Compound & Symmetry & System & Method & Remark & Result \\
\hline
fcc metallic silver & - & dilute-limit Ca incorporation & ML-DFT (r2SCAN) & - & enthalpy of solution from the pure element -0.4 eV \\
cubic PtAs2 (110) with an orthorhombic BiGaO3 (001) overlayer & - & - & ML-r²SCAN+rVV10 with HSE06 band edges & - & valence-band offset (BiGaO3 minus PtAs2) -1.8 eV \\
barium zinc oxide & P3121 & - & ML-DFT (r2SCAN) & - & static dielectric constant ε0 14 \\
SnGa2Mn5 & I4/mmm & - & ML-DFT (r2SCAN) & - & estimated energy band gap 0.0 eV \\
R-3m RbTbS2(10-14) on Fm-3m Ba2MgWO6(100) & - & - & ML-r²SCAN+rVV10 & this method failed a lab check & W_sep 1.5 J/m^2 \\
zinc monoxide & P3m1 & V_Zn (q = 0) defect, Zn-rich regime & ML-DFT (r2SCAN) & - & formation energy 6.0 eV \\
RaGeF6 & P312 & - & ML-r²SCANh & - & electronic dielectric constant 2.1 \\
TiCa2Se4 & P21 & - & ML-DFT (r2SCAN) & - & ε_elec from r2SCAN 6.5 \\